Values estimated by a neural network for known or invented materials:

amorphous gallium magnesium tin oxide (Mg/(Ga+Mg+Sn) = 0.18, Sn/(Ga+Mg+Sn) = 0.07) was studied in ML-r2SCAN (remark: a learned potential made the glass), where its static dielectric constant equals 11.4.
Within ML-r2SCAN, amorphous silicon magnesium zinc oxide (Mg/(Si+Mg+Zn) = 0.35, Zn/(Si+Mg+Zn) = 0.06) (remark: a learned potential made the glass) is found to have a static dielectric constant of 6.37.
amorphous Al51Ge35Hf14 oxide was studied in ML-r2SCAN (remark: a learned potential made the glass), where its static dielectric constant equals 9.9.
Within ML-r2SCAN, amorphous In33Sn32Zn26Mg9 oxide (remark: a learned potential made the glass) is found to have a static dielectric constant of 14.9.